Surrogate-model predictions for known or invented materials

ML-r²SCAN gives the interchange of one Nb atom and one U atom in U3Ni3Nb4 intermetallic (I-43d) (charge: 0) a site-exchange energy for two neighboring atoms of 0.43 eV.
ML-r²SCAN gives Bi and Ta on each other's sites in BiTaO4 (P-1) (charge: 0) a site-exchange energy for two neighboring atoms of 2.30 eV.